Calculated results with some random noise added

Formula; Space group; System; Theory; Remark; Result
alpha-Al2O3; R-3c; Mg substituting for Al paired with Mg on the Al site; approximate HSE06; -; energy gain upon Mg_Al(-1) + Mg_Al(0) → Mg_Al–Mg_Al(-1) 0.16 eV
zinc-blende SiGe; -; vacancy on the Si sublattice adjacent to F at an interstitial site, an ordered alloy; approximate HSE06; "v_Si–F_i(0) can rearrange into a lower defect; F_i can rearrange into a lower defect"; neutral-state association energy 2.23 eV
crystalline InGaZnO4, with Ga and Zn ordered in rows; -; Sn on In's site next to W on In's site; approximate HSE06; -; binding energy (positive if they attract) (Sn_In(+1) + W_In(+2) → Sn_In–W_In(+3)) -0.48 eV
litharge-type SnO; -; empty O lattice site as a nearest neighbour of H at an interstitial site; approximate HSE06; the atom fills the vacancy; binding energy with the Fermi level at the valence band's top 0.55 eV
4H-SiC; P63mc; B_Si substitutional defect with one Ga atom in place of a host Si atom as its nearest neighbour; approximate HSE06; -; complex binding energy for total charge -1 0.32 eV
bixbyite In2O3; -; Ga at a site normally held by In adjacent to the Al-on-In substitution; approximate HSE06; -; E_B (neutral) 0.04 eV
bixbyite Y2O3; -; H interstitial as a nearest neighbour of the V_Y defect; approximate HSE06; -; complex binding energy for total charge -2 1.8 eV
diamond cubic Si; -; complex of gold on the silicon site and nitrogen replacing a silicon atom; approximate HSE06; -; energy lowering upon pairing, Au_Si(0) + N_Si(0) → Au_Si–N_Si(0) 1.17 eV